Machine-learning estimates, not calculations

- 2H-aluminum nitride, complex of sodium incorporated on the aluminum sublattice and scandium incorporated on the aluminum sublattice: estimated HSE06 hybrid DFT binding energy (positive if they attract) (between neutral defects) 0.14 eV
- cubic gallium antimonide, complex of carbon incorporated on the gallium sublattice and rhenium incorporated on the gallium sublattice: ML-estimated HSE06 hybrid DFT binding energy (positive if they attract) (C_Ga(-1) + Re_Ga(0) → C_Ga–Re_Ga(-1)) 0.35 eV
- HZO (HfZrO4) (Pc), complex of manganese incorporated on the hafnium sublattice and tantalum incorporated on the zirconium sublattice, ordered mixed crystal: estimated HSE06 hybrid DFT binding energy (positive if they attract) (between neutral defects) 3.06 eV
- 2H-tungsten disulfide, complex of carbon incorporated on the sulfur sublattice and lanthanum incorporated on the tungsten sublattice: ML-HSE06 hybrid DFT binding energy (positive if they attract) (Fermi level at mid-gap) 0.59 eV
- wurtzite gallium nitride (P63mc), complex of magnesium incorporated on the gallium sublattice and a nitrogen monovacancy: ML-estimated HSE06 hybrid DFT binding energy (positive if they attract) (Mg_Ga(-1) + v_N(+1) → Mg_Ga–v_N(0)) 0.95 eV
- beta-silicon nitride (P63/m), complex of antimony incorporated on the silicon sublattice and titanium incorporated on the silicon sublattice: ML-HSE06 hybrid DFT binding energy (positive if they attract) (Fermi level at mid-gap) 0.07 eV
- hafnium silicate (HfSiO4) (I41/amd), complex of rhenium incorporated on the silicon sublattice and tin incorporated on the hafnium sublattice: ML-estimated HSE06 hybrid DFT binding energy (positive if they attract) (Re_Si(+2) + Sn_Hf(0) → Re_Si–Sn_Hf(+2)) 0.13 eV
- zinc-blende AlAs (F-43m), O on As's site next to a vacancy of As: surrogate HSE06 hybrid DFT binding energy (positive if they attract) (O_As(0) + v_As(+1) → O_As–v_As(+1)) 0.84 eV
- IGZO (InGaZnO4) (P2/m), complex of tin incorporated on the zinc sublattice and yttrium incorporated on the indium sublattice, ordered mixed crystal: estimated HSE06 hybrid DFT binding energy (positive if they attract) (Sn_Zn(+2) + Y_In(0) → Sn_Zn–Y_In(+2)) 0.05 eV
- cubic scandium oxide (Ia-3), complex of strontium incorporated on the scandium sublattice and interstitial beryllium: estimated HSE06 hybrid DFT binding energy (positive if they attract) (between neutral defects) 4 eV
- zinc-blende SiGe (F-43m), complex of phosphorus incorporated on the germanium sublattice and interstitial silicon, ordered mixed crystal: estimated HSE06 hybrid DFT binding energy (positive if they attract) (P_Ge(+1) + Si_i(0) → P_Ge–Si_i(+1)) 0.54 eV
- alpha-alumina (R-3c), complex of carbon incorporated on the oxygen sublattice and lithium incorporated on the aluminum sublattice: estimated HSE06 hybrid DFT binding energy (positive if they attract) (C_O(+4) + Li_Al(-1) → C_O–Li_Al(+3)) 5.06 eV
- beta-gallium oxide (C2/m), complex of indium incorporated on the gallium sublattice and tungsten incorporated on the gallium sublattice: ML-predicted HSE06 hybrid DFT binding energy (positive if they attract) (between neutral defects) -0.01 eV
- magnesium oxide (MgO) (Fm-3m), complex of carbon incorporated on the magnesium sublattice and germanium incorporated on the magnesium sublattice: ML-estimated HSE06 hybrid DFT binding energy (positive if they attract) (C_Mg(0) + Ge_Mg(+2) → C_Mg–Ge_Mg(+2)) 1.84 eV
- monoclinic hafnium oxide, complex of yttrium incorporated on the hafnium sublattice and interstitial lithium: ML-predicted HSE06 hybrid DFT binding energy (positive if they attract) (between neutral defects) 5.28 eV
- diamond cubic silicon, complex of substitutional magnesium and substitutional palladium: surrogate HSE06 hybrid DFT binding energy (positive if they attract) (Mg_Si(-1) + Pd_Si(0) → Mg_Si–Pd_Si(-1)) 1.65 eV
- rutile SnO2 (P42/mnm), Cl on O's site next to In on Sn's site: ML-predicted HSE06 hybrid DFT binding energy (positive if they attract) (Fermi level at the conduction band's bottom) 0.8 eV
- 2H-tungsten diselenide, complex of lithium incorporated on the tungsten sublattice and zinc incorporated on the tungsten sublattice: ML-predicted HSE06 hybrid DFT binding energy (positive if they attract) (Li_W(+1) + Zn_W(0) → Li_W–Zn_W(+1)) 1.45 eV
- h-boron nitride (P63/mmc), complex of a boron monovacancy and interstitial vanadium: ML-HSE06 hybrid DFT binding energy (positive if they attract) (v_B(-1) + vanadium_i(+2) → v_B–vanadium_i(+1)) 5.82 eV
- cubic BAs (F-43m), interstitial H next to interstitial N: ML-predicted HSE06 hybrid DFT binding energy (positive if they attract) (H_i(0) + N_i(0) → H_i–N_i(0)) 2.38 eV
- bixbyite indium oxide (Ia-3), complex of niobium incorporated on the indium sublattice and interstitial beryllium: ML-predicted HSE06 hybrid DFT binding energy (positive if they attract) (Nb_In(+2) + Be_i(+2) + e⁻ → Nb_In–Be_i(+3)) -0.92 eV
- rhombohedral lanthanum aluminate (R-3c), complex of nitrogen incorporated on the oxygen sublattice and rhenium incorporated on the aluminum sublattice: estimated HSE06 hybrid DFT binding energy (positive if they attract) (N_O(-1) + Re_Al(+3) → N_O–Re_Al(+2)) 1.43 eV
- Si2N2O (Cmc21), Ca on Si's site next to Hf on Si's site: estimated HSE06 hybrid DFT binding energy (positive if they attract) (between neutral defects) 0.85 eV
- hexagonal lanthanum oxide, complex of hafnium incorporated on the lanthanum sublattice and interstitial chromium: estimated HSE06 hybrid DFT binding energy (positive if they attract) (Hf_La(+1) + Cr_i(+2) → Hf_La–Cr_i(+3)) 0.39 eV
- calcium fluoride (CaF2) (Fm-3m), complex of chlorine incorporated on the fluorine sublattice and zinc incorporated on the calcium sublattice: surrogate HSE06 hybrid DFT binding energy (positive if they attract) (Cl_F(0) + Zn_Ca(0) → Cl_F–Zn_Ca(0)) 1.2 eV
- diamond-cubic Ge (Fd-3m), Mg on Ge's site next to interstitial Co: estimated HSE06 hybrid DFT binding energy (positive if they attract) (Fermi level at mid-gap) 0.82 eV
- rutile titanium dioxide, complex of gallium incorporated on the titanium sublattice and interstitial chlorine: ML-HSE06 hybrid DFT binding energy (positive if they attract) (Ga_Ti(+1) + Cl_i(+1) → Ga_Ti–Cl_i(+2)) 0.57 eV
- 3C-silicon carbide (F-43m), complex of chlorine incorporated on the carbon sublattice and tellurium incorporated on the carbon sublattice: ML-HSE06 hybrid DFT binding energy (positive if they attract) (between neutral defects) -0.11 eV
- ZB indium phosphide, complex of antisite phosphorus on the indium sublattice and antimony incorporated on the indium sublattice: surrogate HSE06 hybrid DFT binding energy (positive if they attract) (P_In(0) + Sb_In(+1) → P_In–Sb_In(+1)) 0.45 eV
- monoclinic zirconia, complex of cadmium incorporated on the zirconium sublattice and interstitial manganese: ML-estimated HSE06 hybrid DFT binding energy (positive if they attract) (Cd_Zr(-2) + Mn_i(+2) → Cd_Zr–Mn_i(0)) 1.53 eV
- 2H-molybdenum disulfide (P63/mmc), complex of silver incorporated on the molybdenum sublattice and carbon incorporated on the sulfur sublattice: ML-estimated HSE06 hybrid DFT binding energy (positive if they attract) (between neutral defects) 1.07 eV
- α-quartz SiO2 (P3221), Ag on Si's site next to interstitial Si: ML-HSE06 hybrid DFT binding energy (positive if they attract) (Ag_Si(-3) + Si_i(+2) → Ag_Si–Si_i(-1)) 5.94 eV